# Neural-network predictions

formula; symmetry; theory; remark; result
GaAs/AlxGa1−xSb (x = 0.1875) heterojunction, coherently strained to (001)-oriented InP; -; ML-HSE06 + spin-orbit coupling; this method failed a lab check; VBO (GaAs relative to Al0.1875Ga0.8125Sb) -0.59 eV
W(110)/calcite-structured CaCO3(10−14) stack; -; ML-r2SCAN+rVV10 with HSE06 band edges; -; n-type Schottky barrier 3.24 eV
Sr2SnTe4; Ama2, no. 40; ML-r2SCAN and r2SCAN+rVV10; -; electronic dielectric constant 7.10
amorphous SiO2/HfO2 stack with an oxide layer whose cations are 50% gallium and 50% niobium at a combined areal density of 10.9×10¹⁴ cm⁻²; -; ML-r2SCAN; "a learned potential made the glass; this method failed a lab check; the HfO2 is largely crystalline"; ΔVt 0.001 V
Zn0.875Mg0.125S/GaP on Al0.375Ga0.625P(001); -; ML-HSE06 + spin-orbit coupling; this method failed a lab check; VBO (Zn0.875Mg0.125S relative to GaP) -1.16 eV
Sr2PbSnPo3Se(001) surface; Pmmm, no. 47; ML-r2SCAN+rVV10; -; specific surface energy 0.36 J/m2
Zr2Be7Al2Ni11Sn; Cm, no. 8; ML-r2SCAN; -; formation enthalpy -0.43 eV atom⁻¹
amorphous 47.8SnO2-17.6Al2O3-26.4ZnO-8.2Ga2O3 (mol%); -; ML-r2SCAN; a learned potential made the glass; ε_s 12.5